Rough figures, taken from calculations and perturbed at random

Crystal, Space group, System, Method, Remark, Result
monoclinic HfO2, P21/c, Ca on Hf's site next to Sr on Hf's site, approximate HSE06, the host may rearrange around Ca_Hf–Sr_Hf(0); the host may rearrange around Ca_Hf(0); the host may rearrange around Sr_Hf(0), binding energy (positive if they attract) (Ca_Hf(0) + Sr_Hf(0) → Ca_Hf–Sr_Hf(0)) 0.7 eV
α-aluminum(III) oxide, R-3c, Cl–vacancy defect pair (Cl_O–V_Al), approximate HSE06, Cl_O–v_Al(+2) can rearrange into a lower defect; Cl_O–v_Al can rearrange into a lower defect; the host may rearrange around v_Al(+1); v_Al can rearrange into a lower defect, binding energy (positive if they attract) (Cl_O(+1) + v_Al(+1) → Cl_O–v_Al(+2)) 3.25 eV